Surrogate-model predictions

Q: What does ML-estimated HSE06 give for S on interstitial sites in the 0 charge state in litharge-type SnO?
A: The kinetic barrier to long-range diffusion is 0.77 eV.

Task: estimate the estimated r2SCAN result for Ru_int, q = 0 in zinc-blende GaSb.
Answer: rate-limiting migration barrier 0.73 eV

Task: estimate the ML-HSE06 result for the W interstitial, q = +2 in GaP (F-43m) (zinc-blende).
Answer: migration barrier 1.52 eV

Task: estimate the ML-estimated r2SCAN result for Al on interstitial sites in the -1 charge state in BN (hexagonal).
Answer: long-range migration barrier 0.38 eV

Task: estimate the estimated r2SCAN result for Sn atom at an interstitial site [0] in ZnO (wurtzite).
Answer: migration enthalpy 0.91 eV

Q: What does estimated HSE06 give for interstitial W in charge state +6 in LaAlO3 (R-3c) (rhombohedral)?
A: The long-range migration barrier is 3.65 eV.

Q: What does surrogate HSE06 give for Ti_i carrying total charge 0 in rhombohedral YOF?
A: The energy barrier for diffusion (excluding formation) is 1.65 eV.

Task: estimate the surrogate r2SCAN result for interstitial Ag atoms carrying total charge +2 in tetragonal ZrO2.
Answer: migration barrier 1.91 eV